Estimated by a model fitted to DFT

{"formula": "CuAu (101)/Pt-terminated PtCoO2 (0001) (delafossite structure)", "xc": "surrogate r2SCAN+rVV10", "remark": "this method has passed no lab check, and failed one on pairs that react", "work of separation [J/m²]": 4.22}
{"formula": "Ca (111) (Fm-3m)/Ni (100) (Fm-3m) junction", "xc": "surrogate r2SCAN+rVV10", "work of separation [J/m²]": 2.79}